Machine-learning estimates for materials that may not exist (not calculations)

Compound & Symmetry & Functional & Shear modulus [GPa] \\
\hline
intermetallic IrCu$_2$Ga$_6$ & P$\bar{3}$m1 & ML-r2SCAN & 29 \\